# Neural-network predictions for materials that may not exist (not first-principles results)

[ML-DFT (r2SCAN)] triclinic Ge1 Se3 Tl1 (010) surface (P-1), from the bulk band edges: E_vac − E_VBM = 5.38 eV
[ML-r2SCAN+U] MgNiO2 (I41/amd), (001) surface, from the bulk band edges: E_vac − E_VBM = 5.18 eV
[ML-r2SCAN+U] CaNi2(PO4)2 (C2/c), (101) surface, from the bulk band edges: E_vac − E_VBM = 7.38 eV
[ML-hybrid DFT (HSE06)] YInO3 (P63cm), (10-10) surface, from the bulk band edges: E_vac − E_VBM = 6.30 eV
[ML-hybrid DFT (HSE06)] orthorhombic As1 O4 Rb3 (011) surface (Pnma), from the bulk band edges: E_vac − E_VBM = 5.38 eV
[ML-hybrid DFT (HSE06)] rhombohedral C2 Ca1 O6 Sn1 (3-1-21) surface (R-3), from the bulk band edges: E_vac − E_VBM = 6.59 eV
[ML-DFT (r2SCAN)] triclinic C10H13NO3 (121) surface (P-1), from the bulk band edges: E_vac − E_VBM = 5.73 eV
[ML-hybrid DFT (HSE06)] monoclinic Cd1 H48 Ir8 Na7 Sr7 Zn1 (120) surface (P2_1/c), from the bulk band edges: E_vac − E_VBM = 5.18 eV
[ML-hybrid DFT (HSE06)] orthorhombic Hg1 S3 (010) surface (P2_12_12), from the bulk band edges: E_vac − E_VBM = 6.16 eV
[ML-DFT (r2SCAN)] monoclinic Ba1 Mg4 O5 (101) surface (C2/m), from the bulk band edges: E_vac − E_VBM = 4.18 eV
[ML-hybrid DFT (HSE06)] MgCd2Se3 (Cmc21), (100) surface, from the bulk band edges: E_vac − E_VBM = 6.64 eV
[ML-hybrid DFT (HSE06)] orthorhombic Ca1 O4 Tm2 (001) surface (Pnma), from the bulk band edges (remark: 4f levels left out): E_vac − E_VBM = 6.75 eV